Estimates for ideal, clean interfaces

Pnma MoO3(100) on Pnma LaGaO3(100) / surrogate r2SCAN+rVV10 / ideal work of separation (W_sep): 0.66 J/m2
Fd-3m TiW(100) [bcc (100)]/Pm-3m Ti3AlN(100) / surrogate r2SCAN+rVV10 / ideal work of separation (W_sep): 3.34 J/m2
Im-3m Fe(110)/Pm-3m BaSnO3(110) / surrogate r2SCAN+rVV10 (remark: this method failed a lab check: work of separation) / ideal work of separation (W_sep): 2.63 J/m2
P63/m Nb3Te4(10-10) on Pm-3n W(100) / surrogate r2SCAN+rVV10 / ideal work of separation (W_sep): 2.74 J/m2